Estimated by a model fitted to DFT

| Compound | Method | Remark | Result |
|---|---|---|---|
| SnO2(110) on top of Mg2PN3(100) | estimated r2SCAN+rVV10 | - | work of separation per unit area 1.1 J/m2 |
| Pnnm PtGe2(010) on R-3m KHoS2(10-14) | estimated r2SCAN+rVV10 | this method failed a lab check: work of separation | work of separation per unit area 0.76 J/m2 |
| Bi(0001) on top of In6S7(001) | estimated r2SCAN+rVV10 | this method failed a lab check: work of separation | work of separation per unit area 0.31 J/m2 |
| BaTe3(001) on top of ZnGa2Se4(001) | estimated r2SCAN+rVV10 | - | work of separation per unit area 0.56 J/m2 |
| NbP(001) on top of PtSn(10-10) | estimated r2SCAN+rVV10 | - | work of separation per unit area 2.91 J/m2 |
| MgPSe3(0001) on top of Ca4As2O(001) | estimated r2SCAN+rVV10 | - | work of separation per unit area 0.39 J/m2 |
| LaGa2(10-12) on top of CdSnAs2(110) | estimated r2SCAN+rVV10 | this method failed a lab check: work of separation | work of separation per unit area 1.92 J/m2 |
| PbF2(110) on top of Gd2Sn2O7(110) | estimated r2SCAN+rVV10 | - | work of separation per unit area 0.84 J/m2 |
| W5Si3(110) on top of TiAl(101) | estimated r2SCAN+rVV10 | - | work of separation per unit area 4.08 J/m2 |
| Ga2Se3(010) on top of HgCdTe2(100) [zincblende (110)] | estimated r2SCAN+rVV10 | - | work of separation per unit area 0.38 J/m2 |
| Im-3m W(100) on Pm-3m LuPd(100) | estimated r2SCAN+rVV10 | - | work of separation per unit area 3.89 J/m2 |
| Rh(100) on top of V3B2(110) | estimated r2SCAN+rVV10 | - | work of separation per unit area 6.37 J/m2 |
| Cd(0001)/B-terminated aluminium diboride-type ScB2(0001) interface | estimated r2SCAN+rVV10 | this method has passed no lab check, and failed one on pairs that react | interface separation energy 2.15 J/m2 |
| Cu3Au(111) on top of BaMg2P2(0001) | estimated r2SCAN+rVV10 | this method failed a lab check: work of separation | work of separation per unit area 1.46 J/m2 |
| β-Co(110) on top of NiMnSb(100) | estimated r2SCAN+rVV10 | - | work of separation per unit area 3.89 J/m2 |
| tetragonal PbTiO3(100) on top of YNiSb(100) | estimated r2SCAN+rVV10 | - | work of separation per unit area 1.64 J/m2 |